However they are worded, all statements below give machine-learned estimates of the named method's results, not calculations or measurements. Some random noise has been added.

ML-estimated r2SCAN+rVV10 predicts the relaxed work of separation (cost per unit area of detaching the film, with the impurity on the more favourable face) for YVO4(100) (zircon structure) covered first with 11.2 atoms of O per square nanometre and then with CuPd(110) (remark: this method failed a lab check: a work of adhesion's change between two substrates) to be 0.48 J/m².
ML-estimated r2SCAN+rVV10 relaxed work of separation for an overlayer of Nb(110) on N-ended ε-Fe2N-type Ta2N(-12-11) with an amount of O equivalent to 1/2 ML at the buried interface (remark: this method has passed no lab check, and failed one on pairs that react): 3.0 J/m².
At the ML-estimated r2SCAN level, the interfacial work of separation for a layer of Sn(100) on a substrate of Fe2P-type Pd2Si(10-11) with O impurities at 9.4e14 cm⁻² sandwiched between them (remark: not checked against measurements) is about 1.27 J/m2.
In this work, the relaxed separation energy per unit area for La(111)/W-ended WC(0001) (tungsten carbide structure) with 12.5 atoms/nm² of Mg between film and substrate (remark: not checked against measurements) at the ML-estimated r2SCAN level is 1.75 J/m².
